Estimates for ideal, clean interfaces

At the estimated r²SCAN+rVV10 level, tetragonal KInTe2(110) grown on trigonal Hf2N2S(01-11) shows a work per unit area to separate the interface into two free surfaces of 0.4 J/m2.

According to estimated r²SCAN+rVV10, orthorhombic TiB(001) grown on cubic ZnTe(110) (remark: this method failed a lab check: work of separation) has a work per unit area to separate the interface into two free surfaces of 2.1 J/m2.

According to estimated r²SCAN+rVV10, Pm-3n W(110) on I4/mcm Fe2B(001) has a work per unit area to separate the interface into two free surfaces of 5.2 J/m2.

At the estimated r²SCAN+rVV10 level, P63/mmc Co(10-10) on Fm-3m LaS(100) shows a work per unit area to separate the interface into two free surfaces of 2.4 J/m2.

At the estimated r²SCAN+rVV10 level, trigonal HfSe2(0001) grown on cubic CdTe(100) shows a work per unit area to separate the interface into two free surfaces of 0.2 J/m2.

According to estimated r²SCAN+rVV10, cubic Ir(111) grown on orthorhombic CdUO4(010) (remark: this method failed a lab check: work of separation) has a work per unit area to separate the interface into two free surfaces of 1.3 J/m2.

At the estimated r²SCAN+rVV10 level, fluorite-type NiSi2(111) with a CuPd(110) overlayer (remark: this method has passed no lab check, and failed one on pairs that react) shows a reversible work per unit area to separate the interface into two free surfaces of 3.5 J/m2.

At the estimated r²SCAN+rVV10 level, cubic CaSe(100) grown on cubic Ag3PO4(100) shows a work per unit area to separate the interface into two free surfaces of 1.3 J/m2.